Properties predicted by machine learning for real and hypothetical materials:

[ML-r2SCAN with HSE06 band edges] FePS [P2_1/c], S-site C (CS), in the growth that favours it most (remark: further charges may be stable): formation energy with Fermi level in mid gap = 3.38 eV